Neural-network predictions for possibly hypothetical materials (not calculations):

Within ML-DFT-r2SCAN, the (10-10) surface plane of Sr3Ga3Ge2TaO14 (P321) is found to have an ionization potential of 6.2 eV.
The (102) surface of InAl2Sb3 (Amm2) was studied in ML-DFT-r2SCAN, where its ionization potential equals 5.0 eV.
The (110) surface plane of Fe2PtO5 (P42/mbc) was studied in ML-DFT-r2SCAN, where its ionization potential equals 6.1 eV.
Within ML-DFT-r2SCAN, the (100) surface of Cs2KBiO3 (P21/m) is found to have an ionization potential of 3.3 eV.
Within ML-r²SCAN+rVV10, the (011) surface plane of arsenic trioxide (P21/m) is found to have an ionization potential of 6.3 eV.
Within ML-DFT-r2SCAN, the (20-1) surface plane of Li4ScIn3(SeO4)8 (C2/m) is found to have an ionization potential of 8.0 eV.
The (100) surface plane of TlAg2AsO4 (I-42m) was studied in ML-DFT-r2SCAN, where its ionization potential equals 6.0 eV.
Within ML-DFT-r2SCAN, the (001) surface plane of Bi3O2Se3 (I4/mmm) is found to have an ionization potential of 5.0 eV.
Within ML-r²SCAN+U, the (100) surface plane of SrAg3Cu12O8 (P21/c) is found to have an ionization potential of 5.0 eV.
Within ML-DFT-r2SCAN, the (11-20) surface plane of ScGaO3 (R3c) is found to have an ionization potential of 6.9 eV.
The (100) surface of NaV4O10F (Cmc21) was studied in ML-DFT-r2SCAN, where its ionization potential equals 7.9 eV.
The (101) surface plane of Li3CdGa3Te6Se (P21) was studied in ML-r²SCAN+rVV10, where its ionization potential equals 5.6 eV.
Within ML-r²SCAN+rVV10, the (11-20) surface of Mg4TeSe3 (R3m) is found to have an ionization potential of 5.9 eV.
Within ML-r²SCAN+rVV10, the (01-12) surface plane of YLiO2 (R-3m) is found to have an ionization potential of 5.0 eV.
Within ML-DFT-r2SCAN, the (111) surface plane of ZnGa2SnO6 (Ibca) is found to have an ionization potential of 6.8 eV.
The (131) surface plane of GeTiSn4O12 (C2) was studied in ML-DFT-r2SCAN, where its ionization potential equals 7.6 eV.
Within ML-DFT-r2SCAN, the (102) surface plane of MgGa2GeP4 (Pc) is found to have an ionization potential of 5.4 eV.
Within ML-r²SCAN+U+rVV10, the (001) surface plane of magnesium metagermanate (Pmmn) is found to have an ionization potential of 7.5 eV.
Within ML-DFT-r2SCAN, the (001) surface plane of Mg2W3S8 (Amm2) is found to have an ionization potential of 4.4 eV.
Within ML-DFT-r2SCAN, the (221) surface of KLiPb3WO7 (P-1) is found to have an ionization potential of 5.1 eV.
Within ML-DFT-r2SCAN, the (112) surface plane of Bi18Mo2TeO36 (Imm2) is found to have an ionization potential of 5.6 eV.
The (110) surface plane of Zr2TiO6 (P21/c) was studied in ML-DFT-r2SCAN, where its ionization potential equals 7.0 eV.
Within ML-DFT-r2SCAN, the (010) surface plane of CuScMo2O8 (C2/c) is found to have an ionization potential of 5.4 eV.
Within ML-r²SCAN+rVV10, the (110) surface plane of Rb5TaTl2As4 (Pnma) is found to have an ionization potential of 2.8 eV.